Compound  Space group  Method  Hole density of states mass [m_e]
SrInI₂  No. 12  ML-r2SCAN+rVV10  1.9
ScIn(AsO₄)₂  No. 119  ML-r2SCAN  5
V₂Ge₂N₃O₄F₇  No. 1  ML-r2SCAN+rVV10  16
Ge6H5N3O2  P212121  ML-r2SCAN+rVV10  3.7
MnP4O12  P21  ML-r2SCAN+U  10
Ba(BH₃)₂S₂  No. 2  ML-r2SCAN+rVV10  3.8
LaHfO₂(AsO₄)  No. 14  ML-r2SCAN+rVV10  7
KSb2O4(PO4)  C2/c  ML-r2SCAN  11
Ge₁₂H₉I₂N₃Pb  No. 9  ML-r2SCAN+rVV10  3.3
Tl4Mn3Cl10  I4/mmm  ML-r2SCAN+U+rVV10  6
Rb₃TcO₃  No. 63  ML-r2SCAN  18
BiAuCl4  P4122  ML-r2SCAN+rVV10  8
CsLiHfZn₂Se₅  No. 1  ML-r2SCAN+rVV10  1.8
TlAl(GaO₃)₂  No. 148  ML-r2SCAN  10
sodium fluoride  No. 187  ML-r2SCAN  10
C₁₅H₈F₅BrO₃  No. 4  ML-r2SCAN+rVV10  10
Ba₃CaTe₂SO₁₂  No. 5  ML-r2SCAN  5
Nd2MgZrO6  P21/c  ML-r2SCAN  5
Cs2La2PuS6  C2/m  ML-r2SCAN+rVV10  3.7
Gd3MnAgS7  P63  ML-r2SCAN  1.9
(PH4)(P3O4)  P21/c  ML-r2SCAN+rVV10  2.8
Nd6O7Se2  P2/m  ML-r2SCAN  2.6
AgBaBe2(BO3)2F  Cc  ML-r2SCAN  13
C₂₂H₃₄O₄  No. 2  ML-r2SCAN+rVV10  9